Compound	Space group	Method	Shear modulus μ [GPa]
CaHfAs2	R-3m	ML-r2SCAN	53